Q: What does ML-DFT (r2SCAN) give for orthorhombic Y₃V₁₆Si₃W₂Au₂ (Cmcm)?
A: The universal anisotropy index is 0.195.

Task: estimate the ML-DFT (r2SCAN) result for tetragonal Sc₂RhGa₈ (P4/mmm).
Answer: universal anisotropy index 0.169

Q: What does ML-DFT (r2SCAN) give for cubic RuMg₃ (Pm-3m)?
A: The universal anisotropy index is 2.44.

Q: What does ML-r²SCAN+U give for rhombohedral SrNi₂(AsO₄)₂ (R-3)?
A: The universal anisotropy index is 0.96.

Task: estimate the ML-DFT (r2SCAN) result for tetragonal PbSc₂O₂ (I4/mmm).
Answer: universal anisotropy index 3.4

Task: estimate the ML-DFT (r2SCAN) result for BeSnNP (R3m).
Answer: universal anisotropy index 0.42

Task: estimate the ML-r²SCAN+rVV10 result for tetragonal Ag₃TaTe₄ (I-42m).
Answer: universal anisotropy index 0.55

Q: What does ML-DFT (r2SCAN) give for Pr3Tm4HfGa5O20 (I-4)?
A: The universal anisotropy index is 0.109.

Task: estimate the ML-r²SCAN+U result for tetragonal TmCu₄Al₇O₁₆ (I4₁/amd).
Answer: universal anisotropy index 0.158

Q: What does ML-DFT (r2SCAN) give for orthorhombic Hf₄Ta₂Zn₉Ga₃ (Amm2)?
A: The universal anisotropy index is 0.156.

Task: estimate the ML-DFT (r2SCAN) result for hexagonal Ni₃Ir (P6₃/mmc).
Answer: universal anisotropy index 0.37

Q: What does ML-DFT (r2SCAN) give for monoclinic Mg₆MnGa₆ (C2/m)?
A: The universal anisotropy index is 0.63.

Q: What does ML-DFT (r2SCAN) give for cubic Ni₂TeZn (Fm-3m)?
A: The universal anisotropy index is 5.0.

Task: estimate the ML-r²SCAN+rVV10 result for monoclinic Sn₆Bi₅S (C2/m).
Answer: universal anisotropy index 3.0

Task: estimate the ML-DFT (r2SCAN) result for triclinic La₇Al₂Fe₆Ni₃Ag₃ (P1).
Answer: universal anisotropy index 0.64

Task: estimate the ML-DFT (r2SCAN) result for Nb2Cr2N3 (C2/m).
Answer: universal anisotropy index 0.245